Surrogate-model predictions

cubic Fe3Si(111) on cubic PdCu3(111) by estimated r2SCAN+rVV10 -> separation work 3.2 J m⁻²
Cmcm YSi(001) on Cmcm ZrSi(111) by estimated r2SCAN+rVV10 -> separation work 1.9 J m⁻²
tetragonal TaNi2(001) on monoclinic TaSe3(10-1) by estimated r2SCAN+rVV10 -> separation work 1.7 J m⁻²
cubic Au(111) on orthorhombic ZnAs(100) by estimated r2SCAN+rVV10 (remark: this method failed a lab check: work of separation) -> separation work 1.2 J m⁻²
cubic ThO2(111) on tetragonal MgSb2O6(001) by estimated r2SCAN+rVV10 -> separation work 1.6 J m⁻²
tetragonal MoSi2(101) on orthorhombic NbB(010) by estimated r2SCAN+rVV10 -> separation work 4.4 J m⁻²
tetragonal MoO2(100) on rhombohedral LaCuO2(01-12) by estimated r2SCAN+rVV10 (remark: this method failed a lab check: work of separation) -> separation work 0.8 J m⁻²
Pnma PtSi(101) on I4/mcm KN3(112) by estimated r2SCAN+rVV10 (remark: this method failed a lab check: work of separation) -> separation work 0.5 J m⁻²
Cmcm Y3Ge4(001) on Fm-3m PtIn2(111) by estimated r2SCAN+rVV10 -> separation work 1.7 J m⁻²
hexagonal TaGe2(10-11) on rhombohedral Pt2Te3(0001) by estimated r2SCAN+rVV10 -> separation work 0.9 J m⁻²
Be(0001) in contact with TaC(001) (rock salt structure) by estimated r2SCAN+rVV10 (remark: this method has passed no lab check, and failed one on pairs that react) -> ideal work of separation (W_sep) 2.1 J m⁻²
orthorhombic Pd3B(001) on cubic TiC(100) by estimated r2SCAN+rVV10 -> separation work 2.4 J m⁻²
cubic NdZn(100) on hexagonal YGa2(0001) by estimated r2SCAN+rVV10 -> separation work 2.4 J m⁻²
TiSi2(111) (Fddd) on cubic Au(111) by estimated r2SCAN+rVV10 -> separation work 2.1 J m⁻²
TaN(10-10) (P-6m2) on monoclinic Cu2SiS3(010) by estimated r2SCAN+rVV10 (remark: this method failed a lab check: work of separation) -> separation work 0.6 J m⁻²
tetragonal InBi(102) on rhombohedral Sr2NI(10-14) by estimated r2SCAN+rVV10 (remark: this method failed a lab check: work of separation) -> separation work 0.6 J m⁻²